Surrogate-model predictions

When the Zr(0001)/Si-terminated W5Si3-structured Mo<sub>5</sub>Si<sub>3</sub>(110) interface is calculated with ML-estimated r²SCAN+rVV10 (remark: this method has passed no lab check, and failed one on pairs that react), the ideal work of separation is 3.71 J/m^2.